Values estimated by a neural network (not calculations).

We ran ML-r2SCAN+rVV10 shifted to the HSE06 gap on Na2LaPuS4 [P2/m] and found that its birefringence at 589 nm is 0.3. When AgHgPSe4 [Pc] is calculated with ML-r2SCAN shifted to the HSE06 gap, the birefringence at 589 nm is 0.15.